Estimated by a model fitted to DFT

formula & system & method & remark & (0/1-) defect level above the top of the valence band [eV] \\
\hline
monoclinic HfO₂ & nearest-neighbor Cuᵢ–Oᵢ pair & ML-estimated HSE06 & shallow levels aren't counted & 2.96 \\